Crystal & Symmetry & System & Functional & Remark & Result \\
\hline
monoclinic LiSbS$_{2}$ & No. 12 & - & ML-HSE06+D3 & - & heat of formation -0.73 eV per atom \\
cubic Er$_{2}$MgTe$_{4}$ & No. 227 & Mg on the Er site & ML-DD-RSH-CAM & further charges may be stable; 4f levels left out & acceptor ionization energy (0/1−) 0.12 eV \\
interface of PbGeO$_{3}$ with LaAl$_{0.75}$Lu$_{0.25}$O$_{3}$, coherently strained to (001)-oriented CaTiO$_{3}$ & - & - & an ML model of a dielectric-dependent hybrid + spin-orbit coupling & this method failed a lab check & CBM of LaAl$_{0.75}$Lu$_{0.25}$O$_{3}$ relative to PbGeO$_{3}$ 3.95 eV \\
orthorhombic Al$_{4}$Zn$_{3}$Cu$_{3}$Pd$_{6}$ & No. 69 & - & ML-DFT (r2SCAN) & - & predicted electronic band gap 0.00 eV \\
orthorhombic HfCoGe$_{2}$(110) surface & No. 55 & - & ML-DFT (r2SCAN) & - & adsorption energy of CO calculated with the r²SCAN functional -2.00 eV \\
orthorhombic barium disilicate & No. 55 & - & ML-DFT (r2SCAN) & - & ion-clamped dielectric constant (r²SCAN) 3.24 \\
AgMgAuHfO4 & Pmma & temperature: 300 & ML-DFT (r2SCAN) & - & isotope-pure κ$_{ph}$ at T = 300 K, averaged over directions (BTE, r2SCAN) 9.4 W/(m K) \\
monoclinic Ta$_{2}$MoO$_{6}$ & No. 12 & - & ML-r²SCAN+rVV10 & - & modulus of elasticity in shear 91 GPa \\